{"compound": "orthorhombic Ag2SrSiTe4", "space_group": "I222, no. 23", "method": "ML-DD-r2SCANH with spin-orbit coupling", "energy by which the lowest direct gap exceeds the band gap with the DD-r2SCANH functional [eV]": 0.14}
{"compound": "monoclinic TaGaCa2O6", "space_group": "C2/m, no. 12", "method": "ML-DD-r2SCANH", "energy by which the lowest direct gap exceeds the band gap with the DD-r2SCANH functional [eV]": 0.09}
{"compound": "TlO", "space_group": "P2", "method": "ML-DD-r2SCANH with spin-orbit coupling", "energy by which the lowest direct gap exceeds the band gap with the DD-r2SCANH functional [eV]": 0.25}
{"compound": "triclinic C19H14O2S3", "space_group": "P-1, no. 2", "method": "ML-DD-r2SCANH with spin-orbit coupling", "energy by which the lowest direct gap exceeds the band gap with the DD-r2SCANH functional [eV]": 0.05}
{"compound": "monoclinic ZnAg2GeTe3S", "space_group": "Cm, no. 8", "method": "ML-DD-r2SCANH with spin-orbit coupling", "energy by which the lowest direct gap exceeds the band gap with the DD-r2SCANH functional [eV]": 0.02}
{"compound": "Hf3ZrZn4As8", "space_group": "P3m1", "method": "ML-DD-r2SCANH with spin-orbit coupling", "energy by which the lowest direct gap exceeds the band gap with the DD-r2SCANH functional [eV]": 0.48}
{"compound": "triclinic K2Se2O7", "space_group": "P-1, no. 2", "method": "ML-DD-r2SCANH with spin-orbit coupling", "energy by which the lowest direct gap exceeds the band gap with the DD-r2SCANH functional [eV]": 0.04}
{"compound": "LiY3Ge4O13", "space_group": "P-1", "method": "ML-DD-r2SCANH", "energy by which the lowest direct gap exceeds the band gap with the DD-r2SCANH functional [eV]": 0.01}
{"compound": "triclinic Ga3In8AlTe3Se9", "space_group": "P-1, no. 2", "method": "ML-DD-r2SCANH with spin-orbit coupling", "energy by which the lowest direct gap exceeds the band gap with the DD-r2SCANH functional [eV]": 0.04}
{"compound": "Mg3SiO5", "space_group": "R3m", "method": "ML-DD-r2SCANH", "energy by which the lowest direct gap exceeds the band gap with the DD-r2SCANH functional [eV]": 0.00}
{"compound": "AgGa2Al2As3S2", "space_group": "I-4m2", "method": "ML-DD-r2SCANH with spin-orbit coupling", "energy by which the lowest direct gap exceeds the band gap with the DD-r2SCANH functional [eV]": 0.00}
{"compound": "triclinic Sr2La2Sc2Si3Mo2O20", "space_group": "P-1, no. 2", "method": "ML-DD-r2SCANH with spin-orbit coupling", "energy by which the lowest direct gap exceeds the band gap with the DD-r2SCANH functional [eV]": 0.02}
{"compound": "hexagonal C3H3InO6", "space_group": "P6_3, no. 173", "method": "ML-DD-r2SCANH with spin-orbit coupling", "energy by which the lowest direct gap exceeds the band gap with the DD-r2SCANH functional [eV]": 0.03}
{"compound": "Ag2In2TeS3", "space_group": "C2", "method": "ML-DD-r2SCANH with spin-orbit coupling", "energy by which the lowest direct gap exceeds the band gap with the DD-r2SCANH functional [eV]": 0.00}
{"compound": "tetragonal HgTl2GeSe4", "space_group": "I-42m, no. 121", "method": "ML-DD-r2SCANH with spin-orbit coupling", "energy by which the lowest direct gap exceeds the band gap with the DD-r2SCANH functional [eV]": 0.04}
{"compound": "rhombohedral Si2I2OF4", "space_group": "R3, no. 146", "method": "ML-DD-r2SCANH", "energy by which the lowest direct gap exceeds the band gap with the DD-r2SCANH functional [eV]": 0.05}